Predictions of a model fitted to DFT for materials that may not exist.

formula & space group & functional & result \\
\hline
PdOs₂GaMn & I422, tetragonal & ML-r2SCAN & ε_2^inter(0.75 eV) 53 \\
AuPd₅Ni₂ & I4/mmm, tetragonal & ML-r2SCAN & cohesive energy including spin-orbit coupling 4.19 eV atom⁻¹ \\
CdYCsF₆ & P312, trigonal & ML-r²SCAN+rVV10 shifted to the HSE06 gap & birefringence in the long-wavelength limit 0.0129 \\
Pd₃Co₄InCa₄ & P6₃/mmc, hexagonal & ML-r2SCAN & spectral reflectance R(λ) at 450 nm 52.2 % \\
PtSrTeO₆ & P312, trigonal & ML-r2SCAN & intensity of the strongest infrared line 2560 km/mol \\
Ca4Cu2ZnAl & R-3m & ML-r2SCAN & bulk modulus (K) 39 GPa \\
SnNa₈P₄ & Fd3̄m, cubic & ML-r2SCAN & conduction-band polaron binding energy 27 meV \\
Fe₃Ti₂As₂ & R3m, rhombohedral & ML-r2SCAN & r2SCAN band gap without spin-orbit coupling 0.86 eV \\